Q: What does ML-r²SCAN + SOC give for As2 Cs3 Ga1 in P2<sub>1</sub>/c, monoclinic?
A: The valence-band spin splitting is 0.00 meV.

Q: What does ML-DFT-r2SCAN give for Cl1 Lu1 Mo1 O4 in C2/m, monoclinic?
A: The stiffness matrix element C<sub>11</sub> is 141 GPa.

Q: What does ML-DFT-r2SCAN give for Ru5 Se4 Sn1 in P4/mmm, tetragonal?
A: The reflectivity at 550 nm is 50.6 %.

Q: What does ML-DFT-HSE06 give for Hf1 La1 O6 V1 in P-31c, trigonal?
A: The predicted minimum direct band gap is 3.57 eV.

Task: estimate the ML-r²SCAN + SOC result for K3InBr6 in P21/c.
Answer: spin-splitting parameter α of the valence band 0.0000 eV Å

Q: What does ML-DFT-r2SCAN give for In4 Rh1 Ru1 Sr2 in Amm2, orthorhombic?
A: The stiffness matrix element C<sub>66</sub> is 52.1 GPa.

Task: estimate the ML-DFT-r2SCAN result for the (010) surface plane of Ca1 O7 Te2 V1 in Ama2, orthorhombic.
Answer: filled surface-state level above E<sub>v</sub> 0.305 eV

Task: estimate the ML-DFT-r2SCAN result for BaNiGa3 in I4mm.
Answer: phonon zero-point energy E<sub>ZP</sub> 23.9 meV/atom